Machine-learning estimates, not calculations

N-terminated Ta2N(11−21) covered by Zn(0001) was studied in ML-r2SCAN+rVV10 (remark: this method has passed no lab check, and failed one on pairs that react), where its interface separation energy equals 1.4 J/m². Within ML-r2SCAN+rVV10, a TiAlN2(001) [rock salt (100)]/Sr2NBr(10-14) junction (remark: this method failed a lab check: work of separation) is found to have a work of separation per unit area of 1.2 J/m².